Values estimated by a neural network

## monolayer TiS3 on Ru(0001)
ML-r2SCAN+rVV10 results
unrelaxed work of separation: 3.0 J/m²

## single-layer ZrS2 in contact with Cd(0001)
ML-r2SCAN+rVV10 results
unrelaxed work of separation: 0.6 J/m²

## monolayer ZrS2 on Sb(0001)
ML-r2SCAN+rVV10 results
unrelaxed work of separation: 0.3 J/m²

## single-layer BiOI in contact with Ti3C2Cl2
ML-r2SCAN+rVV10 results
unrelaxed work of separation: 0.2 J/m²

## monolayer MoSSe (Se side down) on Au(100)
ML-r2SCAN+rVV10 results
unrelaxed work of separation: 0.7 J/m²

## monolayer HfSe2 on In(001)
ML-r2SCAN+rVV10 results
unrelaxed work of separation: 0.4 J/m²

## single-layer MoSSe (Se side down) in contact with Rh(111)
ML-r2SCAN+rVV10 results
unrelaxed work of separation: 1.4 J/m²

## single-layer BiOCl in contact with PtTe
ML-r2SCAN+rVV10 results
unrelaxed work of separation: 0.2 J/m²

## single-layer MoTe2 in contact with IrO2(110)
ML-r2SCAN+rVV10 results
unrelaxed work of separation: 0.6 J/m²

## single-layer WSSe (Se side down) in contact with Ru(10-11)
ML-r2SCAN+rVV10 results
unrelaxed work of separation: 1.3 J/m²

## monolayer WSi2N4 on NiSi2(111)
ML-r2SCAN+rVV10 results
unrelaxed work of separation: 0.3 J/m²

## single-layer α-In2Se3 (octahedral In down) in contact with PtTe2
ML-r2SCAN+rVV10 results
unrelaxed work of separation: 0.4 J/m²

## single-layer MoSi2N4 in contact with Pd(111)
ML-r2SCAN+rVV10 results
unrelaxed work of separation: 0.6 J/m²

## monolayer ZrSe2 on VSe2
ML-r2SCAN+rVV10 results
unrelaxed work of separation: 0.3 J/m²

## single-layer MoTe2 in contact with Ti2CCl2
ML-r2SCAN+rVV10 results
unrelaxed work of separation: 0.3 J/m²

## single-layer SnO in contact with Pt(100)
ML-r2SCAN+rVV10 results
unrelaxed work of separation: 2.8 J/m²

## monolayer WSSe (Se side down) on CoSi2(110)
ML-r2SCAN+rVV10 results
unrelaxed work of separation: 0.5 J/m²

## single-layer PdSe2 in contact with Ir(110)
ML-r2SCAN+rVV10 results
unrelaxed work of separation: 3.3 J/m²

## single-layer MoSSe (Se side down) in contact with IrO2(110)
ML-r2SCAN+rVV10 results
unrelaxed work of separation: 0.5 J/m²

## monolayer SnO on PdBi2
ML-r2SCAN+rVV10 results
unrelaxed work of separation: 0.3 J/m²

## single-layer PbI2 in contact with PtTe2
ML-r2SCAN+rVV10 results
unrelaxed work of separation: 0.2 J/m²

## single-layer α-In2Se3 (tetrahedral In down) in contact with Cd(0001)
ML-r2SCAN+rVV10 results
unrelaxed work of separation: 0.4 J/m²

## single-layer ZrSe2 in contact with Ni(100)
ML-r2SCAN+rVV10 results
unrelaxed work of separation: 1.6 J/m²

## single-layer phosphorene in contact with HfN(100)
ML-r2SCAN+rVV10 results
unrelaxed work of separation: 1.8 J/m²